Crystal, Space group, System, Functional, Remark, Result
"interface of La0.5Bi0.5Al0.25Sc0.75O3 with KNbO3, pseudomorphic on SrTiO3(001)", -, -, an ML model of a dielectric-dependent hybrid + SOC, this method failed a lab check, CBO (KNbO3 − La0.5Bi0.5Al0.25Sc0.75O3) -1.71 eV
AuSn/In2AsP(001), -, -, ML-r2SCAN with HSE06 band edges, this method failed a lab check, φBn 0.02 eV
LaAg7Ga5, Imm2, -, ML-r2SCAN meta-GGA, -, incompressibility 90 GPa
non-crystalline Sb29As17Te54, -, -, ML-r2SCAN+rVV10, a learned potential made the glass, energy of formation ΔEf 0.05 eV atom⁻¹
ZnAl2SiN4, I-42m, -, "ML-HSE06 with spin-orbit coupling where it matters, over all directions", -, electron effective mass m* 0.38 m_0
TaC(100)/MoSe2 monolayer, -, -, ML-r2SCAN+rVV10 with HSE06 band edges, this method failed a lab check, φBn 0.30 eV
"interface of β-In0.5Al0.5GaO3 with β-Ga1.75In0.25O3, pseudomorphic on β-AlIn0.25Ga0.75O3(−201)", -, -, an ML model of a dielectric-dependent hybrid + SOC, this method failed a lab check, CBO (β-In0.25Ga1.75O3 − β-Al0.5In0.5GaO3) -0.13 eV
Ga5Al7O17, Cm, -, ML-r2SCAN meta-GGA, -, electron effective mass m* 1.32 m_0
non-crystalline 43.9Bi2O3–40.3TiO2–15.8GeO2 (mol%), -, -, ML-r2SCAN meta-GGA, a learned potential made the glass, static relative permittivity 26.3
La5Tl4Se, Immm, (010) surface, ML-DFT (PBEsol), -, WF 3.25 eV
non-crystalline 88.9HfO2–11.1Y2O3 (mol%), -, -, ML-r2SCAN+rVV10, a learned potential made the glass, energy of formation ΔEf -3.77 eV atom⁻¹
Al3Sc(111) on IrO2(101) (rutile structure), -, -, ML-r2SCAN+rVV10, this method failed a lab check, interfacial work of separation 4.34 J/m^2
La5W2C5, P4/ncc, -, ML-r2SCAN meta-GGA, -, intraband plasma frequency 1.87 eV
SrAu2(SO4)4, Fdd2, -, ML-r2SCAN meta-GGA, without LO-TO splitting, top zone-centre optical mode 1316 cm-1
SrAuScTe3, P-1, temperature: 300, ML-r2SCAN meta-GGA, -, mean κ_lat at 300 K with no phonon–isotope scattering (r2SCAN phonon BTE) 0.75 W m-1 K-1
K2BaThS4 (111) surface, P2/m, -, ML-r2SCAN+rVV10, -, surface formation energy 0.46 J/m^2